In0.5625Al0.4375As/AlAs0.5625Sb0.4375 on InAs0.625P0.375(001) / ML-HSE06 + SOC (remark: this method failed a lab check) / electron barrier from the first layer into the second: 0.46 eV
gallium antimonide/InAs0.75Sb0.25 heterojunction, pseudomorphic on Al0.0625Ga0.9375As0.3125Sb0.6875(001) / ML-HSE06 + SOC (remark: this method failed a lab check) / electron barrier from the first layer into the second: -0.95 eV
Ga0.0625Al0.9375Sb/InAs on GaAs(110) / ML-HSE06 + SOC (remark: this method failed a lab check) / electron barrier from the first layer into the second: -0.35 eV
Hg0.0625Cd0.9375S/In0.875Ga0.125P on GaAs0.6875Sb0.3125(001) / ML-HSE06 + SOC (remark: this method failed a lab check) / electron barrier from the first layer into the second: 0.37 eV
InAs0.5P0.5/Al0.1875Ga0.8125Sb heterojunction, pseudomorphic on GaSb(001) / ML-HSE06 + SOC (remark: this method failed a lab check) / electron barrier from the first layer into the second: 0.80 eV
Mg0.125Zn0.875O/In0.125Al0.875N heterojunction, pseudomorphic on Cd0.0625Zn0.9375O(10−10) / ML-HSE06 + SOC (remark: this method failed a lab check) / electron barrier from the first layer into the second: 0.73 eV
indium phosphide/In0.1875Al0.8125As heterojunction, pseudomorphic on InAs(001) / ML-HSE06 + SOC (remark: this method failed a lab check) / electron barrier from the first layer into the second: 0.46 eV
aluminum arsenide/In0.125Al0.25Ga0.625As heterojunction, pseudomorphic on MgS0.5Se0.5(001) / ML-HSE06 + SOC (remark: this method failed a lab check) / electron barrier from the first layer into the second: -0.11 eV
InP/AlAs0.6875Sb0.3125 on InAs0.6875P0.3125(001) / ML-HSE06 + SOC (remark: this method failed a lab check) / electron barrier from the first layer into the second: 0.49 eV
In0.5625Al0.4375As/In0.5625Al0.0625Ga0.375As0.625P0.375 heterojunction, pseudomorphic on Si0.375Ge0.625(001) / ML-HSE06 + SOC (remark: this method failed a lab check) / electron barrier from the first layer into the second: -0.20 eV
GaP0.4375Sb0.5625/aluminum antimonide heterojunction, pseudomorphic on InP(001) / ML-HSE06 + SOC (remark: this method failed a lab check) / electron barrier from the first layer into the second: 0.10 eV
Si0.6875Ge0.3125/Si0.46875Ge0.53125 heterojunction, pseudomorphic on GaAs0.6P0.4(001) / ML-HSE06 + SOC (remark: this method failed a lab check) / electron barrier from the first layer into the second: 0.22 eV
Si0.53125Ge0.46875/Si0.84375Ge0.15625 heterojunction, pseudomorphic on InP(001) / ML-HSE06 + SOC (remark: this method failed a lab check) / electron barrier from the first layer into the second: -0.18 eV
Al0.8125Ga0.1875As0.6875P0.3125/In0.0625Ga0.9375As heterojunction, pseudomorphic on GaAs0.625Sb0.375(001) / ML-HSE06 + SOC (remark: this method failed a lab check) / electron barrier from the first layer into the second: -0.29 eV
In0.25Al0.75As/Hg0.1875Cd0.8125S heterojunction, pseudomorphic on GaAs(001) / ML-HSE06 + SOC (remark: this method failed a lab check) / electron barrier from the first layer into the second: -1.08 eV
aluminum arsenide/Al0.0625Ga0.9375N heterojunction, pseudomorphic on GaN(0001) / ML-HSE06 + SOC (remark: this method failed a lab check) / electron barrier from the first layer into the second: -0.04 eV
ZnS0.25Te0.75/In0.3125Al0.6875As0.4375Sb0.5625 heterojunction, pseudomorphic on CdS0.5625Se0.4375(001) / ML-HSE06 + SOC (remark: this method failed a lab check) / electron barrier from the first layer into the second: 0.09 eV
Mg0.125Zn0.875O/In0.125Al0.5Ga0.375N heterojunction, pseudomorphic on In0.08Ga0.92N(0001) / ML-HSE06 + SOC (remark: this method failed a lab check) / electron barrier from the first layer into the second: 0.38 eV
In0.25Ga0.75Sb/InAs0.5625Sb0.4375 heterojunction, pseudomorphic on GaSb(110) / ML-HSE06 + SOC (remark: this method failed a lab check) / electron barrier from the first layer into the second: -0.56 eV
In0.75Al0.25P/In0.5625Ga0.4375Sb on InAs0.625P0.375(001) / ML-HSE06 + SOC (remark: this method failed a lab check) / electron barrier from the first layer into the second: 0.08 eV
Al0.375Ga0.625Sb/Al0.125Ga0.875Sb heterojunction, pseudomorphic on Al0.375Ga0.625Sb(110) / ML-HSE06 + SOC (remark: this method failed a lab check) / electron barrier from the first layer into the second: -0.25 eV
InAs0.625P0.375/In0.25Al0.75As heterojunction, pseudomorphic on GaAs(001) / ML-HSE06 + SOC (remark: this method failed a lab check) / electron barrier from the first layer into the second: 0.67 eV
In0.375Al0.4375Ga0.1875P/In0.125Al0.875As0.125P0.875 heterojunction, pseudomorphic on GaAs(001) / ML-HSE06 + SOC (remark: this method failed a lab check) / electron barrier from the first layer into the second: -0.27 eV
In0.75Al0.25As/aluminum antimonide heterojunction, pseudomorphic on AlSb(001) / ML-HSE06 + SOC (remark: this method failed a lab check) / electron barrier from the first layer into the second: 1.17 eV